Surrogate-model predictions

Formula	Method	Remark	Work of separation [J/m²]
Fddd TiSi2(010) on Pm-3m FeNi3(100)	ML-predicted r²SCAN+rVV10	-	4.47
Cmcm Nb₂B₃(111) grown on Im3̄m Na(110)	ML-predicted r²SCAN+rVV10	-	1.32
P63/m Nb3S4(10-10) on Fm-3m RbBr(100)	ML-predicted r²SCAN+rVV10	this method failed a lab check: work of separation	0.78
Pm3̄m SrHg(100) grown on P4/mmm CuAu(110)	ML-predicted r²SCAN+rVV10	-	2.21